A fitted model's guesses for possibly hypothetical materials (not calculations).

We ran ML-r2SCAN+rVV10 with HSE06 band edges on I4/mmm Bi2O2Se(112) covered by P4/mmm FePt(001) (remark: this method failed a lab check) and found that its electron barrier is -0.56 eV.